Compound  Space group  Case  Theory  Remark  Result
BaSeO4 (barium selenate)  P-1, No. 2  -  ML-r2SCAN  -  static relative permittivity 8.8
La2Dy6Mg3Se15  C2/c  (131) surface, from the bulk band edges  ML-r2SCAN  4f levels left out  ionization potential (IP) 5.52 eV
(010)-oriented Zn2HgSe3 surface  Cc, No. 9  -  ML-r2SCAN  -  ionization potential (IP) 5.84 eV
amorphous W39Mg33Sn28 oxide  -  -  ML-r2SCAN  a learned potential made the glass  static relative permittivity 11.8
BaCa5Ti5O17  P63/m, No. 176  -  ML-r2SCAN  -  electron effective mass 4.2 m_0
amorphous Si26.5Mg7.1Ta1.8O64.6  -  -  an ML model of a learned potential  -  mass density ρm 2.61 g/cm3
Pd2Cu5Ga  Pbam, No. 55  -  ML-r2SCAN  -  estimated energy band gap 0.00 eV
a-Ge0.9Ti0.1O2–gallium nitride interface  -  -  ML-r2SCAN with hybrid band edges  a learned potential made the glass; this method failed a lab check  conduction-edge offset (Ge0.9Ti0.1O2 relative to GaN) 1.12 eV
TaCo6Al5  Cmmm, No. 65  -  ML-r2SCAN, quasi-harmonic to first order  -  average linear CTE at 300 K (r2SCAN) 8.9 10⁻⁶/K
GaAs1−xSbx (x = 0.9375)/In0.0625Al0.9375As0.5625Sb0.4375 heterostructure, strained to InSb (001)  -  -  ML-HSE06+SOC  this method failed a lab check  barrier height for electrons going from GaAs0.0625Sb0.9375 to In0.0625Al0.9375As0.5625Sb0.4375 0.38 eV
(210)-oriented CsCl-type GdAu surface  -  -  ML-r2SCAN  -  γ_surf 1.12 J m⁻²
ordered Zr0.75Ti0.25SnO3  P1, No. 1  -  ML-r2SCAN  -  r2SCAN high-frequency relative permittivity 5.54